Output of a DFT surrogate for real and hypothetical materials

Calculations on LiTbTl3IrCl10 [Pnma] with ML-r2SCAN+rVV10 yield a mean electron mass of 1.5 m_e.